BiSn2Cu2LaS8 (Imma) by ML-HSE06 hybrid DFT => estimated energy band gap 0.75 eV
Y2(TiO3)3 (P-1) by ML-HSE06 hybrid DFT => estimated energy band gap 4.42 eV
NaK2Sb (Fm-3m) by ML-GW (G0W0@r2SCAN) => estimated energy band gap 2.15 eV
Sr4ZnSe5 (Cmc21) by ML-DD-r2SCANH with spin-orbit coupling => estimated energy band gap 3.36 eV